amorphous Mo67Pb33 oxide | ML-r2SCAN with HSE06's shift (remark: a learned potential made the glass; this method failed a lab check) | predicted Tauc gap 3.8 eV